# Output of a DFT surrogate for real and hypothetical materials

Compound	Symmetry	Method	Remark	Result
CaGe2O5 (10-1)/BaMg2Bi2 (0001) stack	-	ML-r2SCAN+rVV10	this method failed a lab check	work of separation per unit area 1.41 J m-2
CPTa3 (130) surface	Cmcm	ML-r2SCAN	-	WF 3.99 eV
Ag3AlF8	P1	ML-r2SCAN	-	K_0 40.4 GPa
YGe (010) contact on Ba2OTe (001)	-	ML-r2SCAN+rVV10 with HSE06 band edges	this method failed a lab check	E_c − E_F at the interface 0.03 eV